Neural-network predictions for possibly hypothetical materials.

Tc₄KAs₂P (C2/m) by ML-r²SCAN -> bare plasma frequency ω_pl 2.77 eV
amorphous SiO₂–HfO₂ dielectric stack whose La–Hf–O interlayer contains 10.9×10¹⁴ cations per square centimetre (50% La and 50% Hf) by ML-r²SCAN (remark: a learned potential made the glass; this method failed a lab check; the HfO2 is largely crystalline) -> V_t shift -0.414 V
Ba3SiMoO8 (P312) by ML-r2SCANh (remark: without LO-TO splitting) -> highest phonon wavenumber at q = 0 (without LO–TO splitting) 987 cm⁻¹
lithium bismuth plutonium oxide Li₂BiPuO₆ (R3̄) by ML-r²SCAN -> electron effective mass 3.6 mₑ
Ba₂Ca₈AlZn₁₁ intermetallic (P1̄) by ML-r²SCAN -> predicted band-gap energy 0.00 eV
Lu5Si3 on AlAs(001) by ML-r²SCAN -> specific interfacial energy -0.05 J/m²
La₂Ni₃ on a CdZnTe₂(001) substrate by ML-r2SCAN with HSE06 band edges (remark: this method failed a lab check) -> barrier height Φ_Bn 0.08 eV
KLi2As (Pmmn), (011) surface by ML-r²SCAN -> VBM depth below vacuum 2.76 eV
BaₓSr₁₋ₓZrO₃ (x = 0.5)/LaₓY₁₋ₓLuO₃ (x = 0.5) interface, (001) orientation, at the in-plane lattice constant of LaScO₃ by an ML model of a dielectric-dependent hybrid+SOC (remark: this method failed a lab check) -> ΔE_v (Ba₀.₅Sr₀.₅ZrO₃ relative to La₀.₅Y₀.₅LuO₃) -0.99 eV
CsRb2SiF7 (P4/mbm) by ML-r²SCAN (remark: without LO-TO splitting) -> highest phonon wavenumber at q = 0 (without LO–TO splitting) 743 cm⁻¹
titanium magnesium hafnium nitride TiMgHf₂N (P4/mmm) by ML-r²SCAN -> formation energy from the elements -0.74 eV/atom
Mn₉Cr₃CuNi₃ intermetallic (Pmm2) by ML-r²SCAN -> bare plasma frequency ω_pl 2.81 eV
HfRh₃ on a 6H-SiC(0001) substrate by ML-r2SCAN with HSE06 band edges (remark: this method failed a lab check) -> barrier height Φ_Bn 1.22 eV
copper hafnium oxide Cu₃Hf₃O₁₁ (Pn3̄), (100) facet by ML-r²SCAN -> energy of adsorption of NH₃ (r²SCAN meta-GGA) -1.56 eV
rubidium samarium cadmium telluride RbSmCdTe₃ (Cmcm) by ML-r2SCAN+rVV10 (remark: without LO-TO splitting) -> highest phonon wavenumber at q = 0 (without LO–TO splitting) 165 cm⁻¹
magnesium metaborate (P4̄2m), T = 300 K by ML-r²SCAN -> isotopically pure lattice thermal conductivity 25.5 W m⁻¹ K⁻¹